Machine-learning estimates, not calculations

formula & functional & remark & result \\
\hline
I4/mmm In(101) on Pm-3m LaSn3(100) & ML-r2SCAN+rVV10 & - & interface separation energy 1.2 J/m² \\
Pm-3m MgAu(110) on I4/mmm Ca4P2O(001) & ML-r2SCAN+rVV10 & this method failed a lab check: work of separation & interface separation energy 1 J/m² \\
P-3m1 Sc2C(01-11) on P-3m1 SrMg2As2(10-11) & ML-r2SCAN+rVV10 & this method failed a lab check: work of separation & interface separation energy 1 J/m² \\
In(110)/YbSi2(11-20) stack & ML-r2SCAN+rVV10 & - & interface separation energy 1.1 J/m² \\
Li(110)/SrMg(110) stack & ML-r2SCAN+rVV10 & - & interface separation energy 1 J/m² \\
Co2FeSi(110)/MoO3(100) stack & ML-r2SCAN+rVV10 & this method failed a lab check: work of separation & interface separation energy 1.8 J/m² \\
CoAl(111)/tetragonal PbTiO3(100) stack & ML-r2SCAN+rVV10 & this method failed a lab check: work of separation & interface separation energy 2.2 J/m² \\
Fm-3m CrN(100) on P63/mmc YCuO2(11-22) & ML-r2SCAN+rVV10 & - & interface separation energy 1.9 J/m² \\
WTe2(001)/InSe(0001) [P63/mmc] stack & ML-r2SCAN+rVV10 & this method failed a lab check: work of separation & interface separation energy 0.3 J/m² \\
RuAl(110)/RuO2(110) & ML-r2SCAN+rVV10 & this method has passed no lab check, and failed one on pairs that react & work of interfacial separation per unit area 3.2 J/m² \\
VN(100)/WSi2(001) stack & ML-r2SCAN+rVV10 & - & interface separation energy 2 J/m² \\
Pd7Se4(010)/MgTe2O5(001) stack & ML-r2SCAN+rVV10 & this method failed a lab check: work of separation & interface separation energy 0.9 J/m² \\
Pnma ZrGe(110) on P63/mmc Mg(0001) & ML-r2SCAN+rVV10 & - & interface separation energy 1.6 J/m² \\
AuSn(10-11)/YPd3(100) stack & ML-r2SCAN+rVV10 & - & interface separation energy 2.8 J/m² \\
Hf5Ge3(10-10)/Y2C(0001) stack & ML-r2SCAN+rVV10 & - & interface separation energy 2.7 J/m² \\
MgCu2(110)/AlF3(01-12) stack & ML-r2SCAN+rVV10 & this method failed a lab check: work of separation & interface separation energy 0.6 J/m² \\